Predictions of a model fitted to DFT for real and hypothetical materials (not calculations).

| Formula | Symmetry | Method | Imaginary dielectric function ε_2 (interband only) at 1 eV |
|---|---|---|---|
| Ag4Co3Zn | P4/mmm | ML-DFT-r2SCAN | 31.4 |
| Bi2CRh2 | R3m | ML-DFT-r2SCAN | 29.9 |
| MgNi5 | C2/m | ML-DFT-r2SCAN | 38.9 |
| Cu2Mg2Sn2Sr | R-3m | ML-DFT-r2SCAN | 5.40 |
| Ga6Pt5Rh | Fd-3m | ML-DFT-r2SCAN | 17.9 |
| Ca2TiZn | P4/mmm | ML-DFT-r2SCAN | 33.9 |
| Hf30In2Rh5Sn3 | Pm-3 | ML-DFT-r2SCAN | 42.9 |
| Cr4IrPd2Sr | R-3m | ML-DFT-r2SCAN | 32.6 |